Estimates from a network trained on simulations

Cs₂Cd₆S₇ (cesium cadmium sulfide) [P4₂nm], (110) face by ML-r2SCAN -> surface energy 0.4 J/m²
BaAs₂O₆ [P3̄1m] by ML-r2SCAN -> electronic permittivity 3.3